Machine-learning estimates, not calculations

## AgGaSe₂(101) [I4̄2d] with a Pd₇Se₄(010) [P2₁2₁2] overlayer
ML-r2SCAN+rVV10 results
remark: this method failed a lab check: work of separation
work of interfacial separation: 1.2 J/m^2